ML estimates for materials that may not exist (not simulated directly):

With ML-r2SCAN, we obtain for Tb2S3 (No. 62) a bulk modulus of 86 GPa.

With ML-HSE06, we obtain for Ba5Ge8 (No. 43) an estimated band gap of 0.1 eV.

Calculations on the (100) surface of La4Ga2Ca3 (P2/m) with ML-r2SCAN yield a work function of 2.7 eV.

With ML-HSE06 + spin-orbit coupling, we obtain for GaSb/In0.3125Ga0.6875P on GaAs(110) (remark: this method failed a lab check) a hole barrier from the first layer into the second of 1.6 eV.

With ML-r2SCAN, we obtain for a NbCrN/BP (001) stack an interface energy of 0.6 J/m².

Calculations on La2Hf2In (No. 5) with ML-r2SCAN+rVV10 yield a bulk modulus of 58 GPa.

Calculations on a Ni2Si/ZnO (10-10) stack with ML-r2SCAN yield an interface energy of 1.2 J/m².

Calculations on amorphous B54Hf46 oxide with ML-r2SCAN+rVV10 (remark: a learned potential made the glass) yield a formation energy of -3.1 eV/atom.

With ML-r2SCAN+rVV10, we obtain for Y2InGa3 (No. 65) a shear modulus of 41 GPa.

Calculations on amorphous Al47Si47Zr6 oxynitride with 39% N with ML-r2SCAN with HSE06's shift (remark: a learned potential made the glass; this method failed a lab check) yield an estimated Tauc gap of 4.3 eV.

Calculations on KPtPaSe3 (Cmcm) with ML-r2SCAN yield an electronic permittivity by r2SCAN of 9.

Calculations on CsKGeS3 (No. 132) with ML-r2SCAN+rVV10 yield a bulk modulus of 20 GPa.

Calculations on a substitutional F impurity at the Te site (F(Te)) in CsNaTe (No. 129) with ML-HSE06 (remark: further charges may be stable) yield a transition level above valence band (+1/0) of 2.2 eV.

Calculations on a neutral P vacancy in TmLi2P2 (I4/mmm) (P-rich) with ML-r2SCAN yield a formation energy of 1.2 eV.

With ML-r2SCAN+rVV10, we obtain for Ni (111) on a TiSi (110) (FeB structure) substrate (remark: this method failed a lab check) a work of separation of 3.8 J/m².

With ML-r2SCAN+rVV10 with HSE06 band edges, we obtain for the NbRh3 (110)/AlInN2 (010) [wurtzite (10-10)] contact (remark: this method failed a lab check) an electron barrier of 0.6 eV.